Rough figures, taken from calculations and perturbed at random

With approximate HSE06 hybrid DFT, we obtain for a F interstitial defect complexed with In-site Ga in cubic In2O3 (remark: Ga_In–F_i(+2) can rearrange into a lower defect; Ga_In–F_i can rearrange into a lower defect; F_i(+1) can rearrange into a lower defect; F_i can rearrange into a lower defect) a complex binding energy for Ga_In (q = +1) + F_i (q = +1) ⇌ (Ga_In-F_i) (q = +2) (> 0 is attractive) of 0.08 eV.